Compound; Symmetry; System; Method; Remark; Result
Ga₂₅Sb₄Se₄₀Te₃₁ glass; -; -; ML-r2SCAN with HSE06's shift; "a learned potential made the glass; this method failed a lab check"; predicted Tauc gap 0.92 eV
BeS; Pnma; Be/S site exchange, charge: 0; ML-r2SCAN meta-GGA; -; swap energy ΔE_swap for two nearby atoms 8.79 eV